Machine-learning estimates for possibly hypothetical materials (not first-principles results):

According to ML-r2SCAN+rVV10, glassy 89.7ZrO2·7.2TiO2·3.1Ta2O5 (remark: a learned potential made the glass) has a Young's modulus of elasticity of 137 GPa.
At the ML-r2SCAN+rVV10 level, glassy 56.8ZrO2·18.3Y2O3·24.9TiO2 (remark: a learned potential made the glass) shows a Young's modulus of elasticity of 130 GPa.
At the ML-r2SCAN+rVV10 level, glassy 77.9Al2O3·14.4B2O3·7.7HfO2 (remark: a learned potential made the glass) shows a Young's modulus of elasticity of 148 GPa.
At the ML-r2SCAN+rVV10 level, amorphous Fe73Y27 oxide (remark: a learned potential made the glass) shows a Young's modulus of elasticity of 104 GPa.
According to ML-r²SCAN, melt-quenched amorphous Fe75W13B12 (remark: a learned potential made the glass; the modulus is about 15% above a fully relaxed glass's) has a Young's modulus of elasticity of 166 GPa.
At the ML-r2SCAN+rVV10 level, glassy 19.8Nb2O5·32.3TiO2·29.9WO3·18SiO2 (remark: a learned potential made the glass) shows a Young's modulus of elasticity of 57 GPa.
At the ML-r2SCAN+rVV10 level, glassy 21.2Al2O3·31.5SiO2·27.9ZnO·19.4HfO2 (remark: a learned potential made the glass) shows a Young's modulus of elasticity of 109 GPa.
At the ML-r2SCAN+rVV10 level, glassy Hf0.61Al0.27Y0.07Sc0.05O0.902N0.602 (remark: a learned potential made the glass) shows a Young's modulus of elasticity of 158 GPa.
At the ML-r2SCAN+rVV10 level, glassy P15Se85 (remark: a learned potential made the glass) shows a Young's modulus of elasticity of 12.7 GPa.
According to ML-r2SCAN+rVV10, glassy 36.4Al2O3·33.1La2O3·30.5HfO2 (remark: a learned potential made the glass) has a Young's modulus of elasticity of 105 GPa.
According to ML-r2SCAN+rVV10, glassy Ga10P71Te13S6 (remark: a learned potential made the glass) has a Young's modulus of elasticity of 37.2 GPa.
According to ML-r2SCAN+rVV10, glassy Hf0.83Zr0.11Sc0.06O0.788N0.788 (remark: a learned potential made the glass) has a Young's modulus of elasticity of 163 GPa.